These calculated values have been blurred a little, so none is exact.

With exchange and correlation described by approximate DFT-r2SCAN, the energy of the lowest-lying structure found with net charge +2 and pair distance 5.45 Å, referenced to the closest pair for O on P's site next to Te on P's site in zinc-blende GaP (F-43m) is 0.0 eV.
Entry for a ZrSeS/antimony telluride van der Waals heterostructure (remark: this method failed a lab check: barrier for holes): approximate r2SCAN+rVV10 with HSE06 band edges valence band offset (Sb2Te3 relative to ZrSeS) = about 1.08 eV.
The ΔΦBn for Sn substituting for Ge in an amorphous Ni0.50(Si,Ge)0.50 contact film on Si0.5Ge0.5 (sample 2, site 1, 4 Ni and 2 Si neighbors), according to approximate r2SCAN (VASP, relaxed, k points: 4, spin orbit: False), is about 0.07 eV.
Approximate r2SCAN+rVV10 with HSE06 band edges puts the valence band offset (HfO2 relative to Rb2TeCl6) for ferroelectric orthorhombic hafnium oxide (100) on a rubidium hexachlorotellurate (100) substrate at -1.15 eV.
With the approximate r2SCAN+rVV10 with HSE06 band edges functional, the valence band offset (GeH relative to MoSe2) for a molybdenum diselenide/germanium monohydride van der Waals heterostructure (remark: this method failed a lab check: barrier for holes) works out to about 0.4 eV.
Approximate DFT-r2SCAN predicts the ΔE vs. main interface site (As site, GaAs atomic layer 8) for In0.25Ga0.75As on (001) GaAs with N substitution for As at the interface (1.56×10¹⁴ per cm²) to be 0.10 eV.
The value we adopt for the approximate DFT-HSE06 pair binding energy for neutral defects (positive if bound) of Cl on O's site next to Cu on Zn's site in wurtzite ZnO (P63mc) is about 1.5 eV.
In the case of the O-O pair (OC–OC) in 4H-SiC, the E_CBM - E(0/1−) from approximate DFT-HSE06 is about 0.3 eV.
Modelling vacancy-assisted diffusion of substitutional Al on Ti sites in Ti (P6_3/mmc, hcp) with approximate DFT-r2SCAN, one finds that the impurity-vacancy binding energy (positive for attraction) is 0.02 eV.
This section concerns B for Si in plane 1 (site 2, with 1 Hf and 3 Si as neighbours) at a contact of amorphous Hf0.50Si0.50 on Si, sample 4, whose ΔΦBn in approximate HSE06 + spin-orbit coupling is 0.05 eV.
We consider the Zr-H pair (Zr_Al–H_i) in AlN, for which the approximate DFT-HSE06 acceptor ionization energy (0/1−) is about 4.56 eV.
Approximate r2SCAN+rVV10 with HSE06 band edges puts the valence band offset (MoO3 relative to SnO) for molybdenum trioxide (100) on a tin monoxide (001) substrate at about -2.77 eV.
The pair binding energy for neutral defects (positive if bound) that approximate DFT-HSE06 assigns to the Zn-Zn pair (ZnAl–ZnAl) in AlN is about 0.2 eV.
Result for the AlAsP (81.25% P)/Al0.5625Ga0.4375As0.125P0.875 heterojunction, strained to GaP (001), approximate HSE06 + spin-orbit coupling level, conduction band offset (Al0.5625Ga0.4375As0.125P0.875 relative to AlAs0.1875P0.8125): 0.4 eV.
